Surrogate-model predictions for real and hypothetical materials

ML-r2SCAN+rVV10 gives cubic ScPdSb(110)/cubic Ge(110) an interface dipole potential of -0.57 eV.
ML-r2SCAN+rVV10 predicts that hexagonal Hf(10-10)/cubic InP(111)A, fit 2 has an interface dipole potential of -0.54 eV.
ML-r2SCAN+rVV10 gives fcc Cu(111)/trigonal CaMg₂N₂(10-11), fit 3 an interface dipole potential of 2.29 eV.
ML-r2SCAN+rVV10 gives GaSe(0001) [P6₃/mmc]/rhombohedral InSe(0001) an interface dipole potential of -0.04 eV.